Estimates for ideal, clean interfaces

- P63/mmc TiSe(10-10) on Fm-3m Tl2PtCl6(100): ML-estimated r2SCAN+rVV10 (remark: this method failed a lab check: work of separation) interfacial work of separation 0.46 J m⁻²
- LuS(100)/CuInS$_{2}$(110) interface: ML-estimated r2SCAN+rVV10 (remark: this method failed a lab check: work of separation) interfacial work of separation 1.36 J m⁻²
- VB$_{2}$(10-12)/RbSmO$_{2}$(0001) interface: ML-estimated r2SCAN+rVV10 (remark: this method failed a lab check: work of separation) interfacial work of separation 0.61 J m⁻²
- Nb$_{2}$GaC(0001)/Tb(10-11) interface: ML-estimated r2SCAN+rVV10 interfacial work of separation 3.07 J m⁻²
- ScPt$_{3}$(110)/Sr$_{3}$Sn$_{2}$O$_{7}$(100) interface: ML-estimated r2SCAN+rVV10 (remark: this method failed a lab check: work of separation) interfacial work of separation 1.25 J m⁻²
- Ca(001) on SrMoO4(001) (scheelite structure): ML-estimated r2SCAN+rVV10 (remark: this method failed a lab check: a work of adhesion's change between two substrates) interfacial work of separation 1.06 J m⁻²
- ScNi$_{2}$(111)/Ga(111) interface: ML-estimated r2SCAN+rVV10 interfacial work of separation 3.4 J m⁻²
- CuAl2-type Ni$_{2}$B(112)/Be(0001) interface: ML-estimated r2SCAN+rVV10 (remark: this method has passed no lab check, and failed one on pairs that react) interfacial work of separation 3.92 J m⁻²
- HgIn(01-12)/Mo$_{3}$B$_{2}$(100) interface: ML-estimated r2SCAN+rVV10 interfacial work of separation 2.56 J m⁻²
- LaGa$_{2}$(10-12)/CdSnAs$_{2}$(110) interface: ML-estimated r2SCAN+rVV10 (remark: this method failed a lab check: work of separation) interfacial work of separation 1.92 J m⁻²
- rock-salt NbN(100)/Ca$_{4}$P$_{2}$O(001) interface: ML-estimated r2SCAN+rVV10 (remark: this method failed a lab check: work of separation) interfacial work of separation 1.05 J m⁻²
- V(100)/TiPtGe(110) interface: ML-estimated r2SCAN+rVV10 (remark: this method failed a lab check: work of separation) interfacial work of separation 3.55 J m⁻²
- Ru(0001)/Al$_{2}$TiO$_{5}$(010) interface: ML-estimated r2SCAN+rVV10 (remark: this method failed a lab check: work of separation) interfacial work of separation 1.3 J m⁻²
- Fm-3m NiSi2(110) on I4/mcm W2B(001): ML-estimated r2SCAN+rVV10 interfacial work of separation 4.47 J m⁻²
- Pa(110)/ZnTe(111)B interface: ML-estimated r2SCAN+rVV10 (remark: this method failed a lab check: work of separation) interfacial work of separation 1.92 J m⁻²
- HfW$_{2}$(110)/RbNdS$_{2}$(10-14) interface: ML-estimated r2SCAN+rVV10 (remark: this method failed a lab check: work of separation) interfacial work of separation 1.6 J m⁻²